# Estimates from a network trained on simulations for known or invented materials (not calculations)

We ran ML-HSE on a Br-for-Se substitution (BrSe) in AlSiSe3 in P-31m (remark: further charges may be stable) and found that its (0/+1) donor level above the valence band is 2.11 eV.